Estimates, from a fitted model

# ML-estimated shear modulus G [gigapascals]; ML-estimated melting temperature [K]; ML-estimated highest phonon frequency [cm-1]; ML-estimated Debye temperature [kelvin]
CsBaCl₃ | 10 1071 188 172
K0.25Li0.75YF4 | 32 1088 474 402
Mn₂BrS₂ | 18 1251 355 232
CaFe₁.₆Co₀.₄As₂ | 30 1397 286 259
Rb₃Fe₃I₂O₁₃ | 26 1178 773 301
Er₂FeAl₀.₂Ga₇.₈ | 50 1210 279 318
F₀.₉₄Ga₀.₀₆ | 6.2 168 1055 205
Sm₂Hf₂O₇ | 90 2625 768 459
Co₀.₂₅Ir₀.₇₅ | 170 2115 207 386
TbRe₂GaO | 77 2091 457 299
Nb₂PtN (P6₃/mmc) | 110 2114 533 367
CaNb2Cr5P2O20 | 67 1732 1026 558
La₇BrO₁₀ | 46 2326 532 350
SrGe₅ (Imma) | 33 836 228 280
Mg3Ga2Si3O12 | 80 1888 1024 696
Cu(HS)2 | 15 629 2461 289